LaIrP (space group P2_13), (110)-oriented surface
functional: ML-r2SCAN+rVV10
work function Φ: 2.62 eV

MgRhSnS4 (space group Imma)
functional: ML-HSE06
estimated energy band gap: 0.00 eV

Sr2Pd2Al (space group C2/c), (11-1)-oriented surface
functional: ML-r²SCAN
surface formation energy: 0.78 J m⁻²

Sr3Ag2Zn4 (space group C2/m)
functional: ML-r²SCAN
formation energy: -0.25 eV/atom

Ca6HfS8 (space group Fm-3m), Hf migration by the vacancy mechanism, charge: 2, path: the easiest
functional: ML-r2SCAN+rVV10 on a learned potential's paths
diffusion barrier: 2.45 eV

Ba0.5Ca0.5Hf0.25Ti0.75O3/PbSn0.25Ti0.75O3 heterojunction on a (001) LSAT substrate
functional: an ML model of a dielectric-dependent hybrid+SOC
remark: this method failed a lab check
ΔE_v (Ba0.5Ca0.5Hf0.25Ti0.75O3 relative to PbSn0.25Ti0.75O3): -1.23 eV

film of RuAl (110) on Ti-terminated tetragonal perovskite-type PbTiO3 (100)
functional: ML-r2SCAN+rVV10
remark: this method failed a lab check
work of separation W_sep: 1.73 J m⁻²

Na4In3Ni3Bi3Sb3 (space group Pmmm), (112)-oriented surface
functional: ML-r2SCAN+rVV10
work function Φ: 3.85 eV